formula  method  remark  result
ZnTe(110)/monoclinic Ga$_2$O$_3$(100) heterointerface  ML-r2SCAN+rVV10 with HSE06 band edges  -  valence band offset of ZnTe with respect to Ga$_2$O$_3$ 2.7 eV
Mo$_3$Ga(111)/W$_2$C(010) interface  ML-r2SCAN+rVV10  this method failed a lab check  ideal work of separation (W$_{sep}$) 5.7 J m⁻²